A fitted model's guesses for real and hypothetical materials (not simulated directly).

ML-r²SCAN run on TlHg3F7 (space group I41) finished: effective mass of electrons = 1.16 m_0